CsHf<sub>12</sub>Si<sub>12</sub>Te<sub>8</sub>Se<sub>4</sub>I (Cmmm) | ML-r2SCAN+rVV10 | formation energy: -0.95 eV/atom
Si(111)/Y<sub>3</sub>Au<sub>2</sub> interface, with interfacial Te | ML-r2SCAN with HSE06 band edges (remark: this method failed a lab check) | electron barrier: 0.29 eV
K3Ti7Bi4N9O44 (P-1) | ML-r2SCAN meta-GGA | bulk modulus: 35.3 GPa
La<sub>36</sub>Mo<sub>5</sub>SeO<sub>72</sub> (P-1) | ML-r2SCANh | estimated band gap: 3.54 eV
strontium-germanium-sulfur glass (24 at.% Sr, 41 at.% Ge and 35 at.% S) | ML-r2SCAN meta-GGA (remark: a learned potential made the glass) | static dielectric constant: 18.6
potassium manganese cadmium sulfide K<sub>12</sub>MnCdS<sub>8</sub> (P6<sub>3</sub>mc), at 300 K | ML-r2SCAN+rVV10 | isotopically pure lattice thermal conductivity: 1.11 W/(m K)
silver cadmium indium selenide AgCdInSe<sub>3</sub> (Cm), Cu<sub>Cd</sub>, in the growth that favours it most | ML-r2SCAN+rVV10 with HSE06 band edges (remark: further charges may be stable) | formation energy with Fermi level in mid gap: 0.36 eV
Mn<sub>6</sub>CrFe<sub>6</sub>B<sub>24</sub>Ir<sub>4</sub> (Pmn2<sub>1</sub>) | ML-r2SCAN meta-GGA | formation energy: -0.29 eV/atom
interface of PbZr<sub>x</sub>Ge<sub>1−x</sub>O<sub>3</sub> (x = 0.25) with Ba<sub>x</sub>Pb<sub>1−x</sub>HfO<sub>3</sub> (x = 0.5), pseudomorphic on SrZr<sub>0.5</sub>Hf<sub>0.5</sub>O<sub>3</sub>(001) | an ML model of a dielectric-dependent hybrid + spin-orbit coupling (remark: this method failed a lab check) | hole barrier from the first layer into the second: 0.21 eV
potassium magnesium aluminum telluride KMg<sub>2</sub>AlTe<sub>4</sub> (P3<sub>2</sub>21) | ML-HSE06+D3 | formation energy: -0.91 eV/atom
C<sub>9</sub>H<sub>7</sub>NO<sub>4</sub>Zn (C2/c), F<sub>O</sub> | ML-HSE06 hybrid DFT (remark: further charges may be stable) | transition level above valence band (+1/0): 3.14 eV
glassy cobalt-bismuth-silicon (76 at.% Co, 3 at.% Bi and 21 at.% Si) | ML-r2SCAN meta-GGA (remark: a learned potential made the glass; the modulus is about 15% above a fully relaxed glass's) | Young's modulus: 159 GPa
aluminum magnesium hafnium oxide Al<sub>2</sub>MgHfO<sub>4</sub> (Pnnm) | ML-r2SCAN meta-GGA | shear modulus: 100 GPa
lithium magnesium zinc arsenide Li<sub>3</sub>Mg<sub>2</sub>ZnAs<sub>3</sub> (P4/nmm) | ML-r2SCAN+rVV10 | shear modulus: 38.1 GPa
scandium zinc antimonide Sc<sub>3</sub>Zn<sub>3</sub>Sb<sub>4</sub> (I-43d) | ML-DFT (PBEsol) | shear modulus: 30.0 GPa
film of Pt<sub>3</sub>Al on amorphous ZrO<sub>2</sub> | ML-r2SCAN meta-GGA (remark: a learned potential made the glass) | unrelaxed work of separation: 1.85 J/m²
sodium thallium lead iodide NaTlPb<sub>2</sub>I<sub>6</sub> (R3) | ML-HSE06 hybrid DFT | estimated band gap: 2.97 eV
Li2MnCl4 (Pnma) | ML-r2SCAN meta-GGA | hole mass: 5.6 m_e
Fm-3m LuN(100) on I4/mmm KAgO(101) | ML-r2SCAN+rVV10 with HSE06 band edges | valence offset (film less substrate): 2.13 eV
vanadium indium boride V<sub>10</sub>In<sub>2</sub>B<sub>5</sub> (R3c) | ML-r2SCAN+rVV10 | formation energy: -0.44 eV/atom
Ba<sub>20.2</sub>Hf<sub>11.3</sub>Ta<sub>7.4</sub>O<sub>61.2</sub> glass | ML-r2SCAN+rVV10 (remark: a learned potential made the glass) | formation energy: -3.38 eV/atom
MgHgTe2 (P-4m2), Sb on Te's site, in the growth that favours it most | ML-r2SCAN+rVV10 with HSE06 band edges (remark: further charges may be stable) | formation energy with Fermi level in mid gap: 1.06 eV
zirconium tin selenide ZrSn<sub>2</sub>Se<sub>4</sub> (Pbam) | ML-r2SCAN meta-GGA | electronic permittivity by r2SCAN: 9.9
Mg<sub>33.9</sub>Si<sub>10.7</sub>O<sub>55.4</sub> glass | ML-r2SCAN+rVV10 (remark: a learned potential made the glass) | Young's modulus: 116 GPa
CsNaSe5 (Cm) | ML-r2SCAN+rVV10 | formation energy: -0.65 eV/atom
sodium magnesium chromium oxide Na<sub>4</sub>MgCrO<sub>6</sub> (C2/m), (11-1)-oriented surface | ML-r2SCAN+rVV10 | ionization potential: 4.23 eV
O-terminated diamond(111)/Mo<sub>2</sub>B interface | ML-r2SCAN meta-GGA | interface energy: -3.05 J/m²
C<sub>9</sub>H<sub>12</sub>F<sub>9</sub>OSb (R3c) | ML-r2SCAN+rVV10 | electron effective mass: 4.1 m_e
Al<sub>2</sub>In<sub>3</sub>Te<sub>2</sub>Se<sub>3</sub> (P6<sub>3</sub>/mmc) | ML-r2SCAN and r2SCAN+rVV10 | static dielectric constant: 10.1
Sr<sub>2</sub>Sb<sub>4</sub>Te<sub>13</sub>Pt<sub>2</sub>Rh<sub>2</sub> (Cmcm), (010)-oriented surface | an ML model of the study of adsorption in HSE06 (starting from r2SCAN's structures) | adsorption energy of OH by HSE06: 0.31 eV
magnesium mercury zinc sulfide MgHgZn<sub>2</sub>S<sub>4</sub> (I-42m) | ML-r2SCAN+rVV10 | shear modulus: 24.0 GPa
gallium-germanium-tellurium glass (31 at.% Ga, 43 at.% Ge and 26 at.% Te) | ML-r2SCAN+rVV10 (remark: a learned potential made the glass) | density: 5.39 g/cm³